Surrogate-model predictions

- cubic NbN(100) covered by α-V$_3$S(110): surrogate r²SCAN+rVV10 W$_{sep}$ 3.79 J/m²
- N-terminated Ta$_2$N(−12−11)/Al$_3$Sc(111) interface: surrogate r²SCAN+rVV10 (remark: this method has passed no lab check, and failed one on pairs that react) W$_{sep}$ 2.96 J/m²
- B2 LiTl(111) covered by TiSi$_2$(010) [Fddd]: surrogate r²SCAN+rVV10 W$_{sep}$ 1.89 J/m²
- cubic YP(100) covered by hexagonal Pt$_2$Si$_3$(0001): surrogate r²SCAN+rVV10 W$_{sep}$ 1.78 J/m²
- cubic perovskite SrMnO$_3$(100) covered by cubic ThN(100): surrogate r²SCAN+rVV10 (remark: this method failed a lab check: work of separation) W$_{sep}$ 4.59 J/m²
- monoclinic TiS$_3$(101) covered by orthorhombic Pt$_2$Ge$_3$(201): surrogate r²SCAN+rVV10 (remark: this method failed a lab check: work of separation) W$_{sep}$ 0.83 J/m²
- hexagonal Zr(10-11) covered by trigonal NiTe$_2$(0001): surrogate r²SCAN+rVV10 W$_{sep}$ 2.59 J/m²
- hexagonal CuScO$_2$(10-10) covered by monoclinic TaSb$_2$(10-1): surrogate r²SCAN+rVV10 (remark: this method failed a lab check: work of separation) W$_{sep}$ 0.67 J/m²
- Pm-3m ScAl3(100) on I4/mmm Pt2Si(112): surrogate r²SCAN+rVV10 W$_{sep}$ 3.42 J/m²
- R-3m RbLaS2(10-14) on Pm-3m Sr3BiN(110): surrogate r²SCAN+rVV10 W$_{sep}$ 0.69 J/m²
- Pnma Ni2Si(101) on P4/mmm FePt(100): surrogate r²SCAN+rVV10 W$_{sep}$ 4.38 J/m²
- hexagonal LaZn$_5$(0001) covered by cubic LaSn$_3$(110): surrogate r²SCAN+rVV10 W$_{sep}$ 1.99 J/m²